1. BaCu₂P₄ (Fddd): ML-r²SCAN ρλ figure of merit along the worst transport axis 116 ×10⁻¹⁶ Ω m²
2. ScCu₅Zn₆ (Immm): ML-r²SCAN ρ_0λ product 13.5 ×10⁻¹⁶ Ω m²
3. Nb12PtIn3 (Pmmm): ML-r²SCAN absorptive part of the interband relative permittivity at 1.25 eV 46.6
4. Zn2Ru5SnB2 (P4/mbm): ML-r²SCAN cohesion energy calculated with SO coupling 5.04 eV atom⁻¹
5. ZrPd₆Al (P4/mmm): ML-r²SCAN absorptive part of the interband relative permittivity at 1.25 eV 24.1
6. Rb₂La₄AlAgTe₄ (R3m): ML-r2SCAN+rVV10 imaginary part of the dielectric constant at a wavelength of 633 nm 5.6
7. RbKMg2As2 (P-3m1), at 300 K: ML-r2SCAN+rVV10 κ_lat 2.72 W m⁻¹ K⁻¹
8. Sc₂GeO₅ (Cmc2₁): ML-r²SCAN ω_LO,max at Γ 866 cm^-1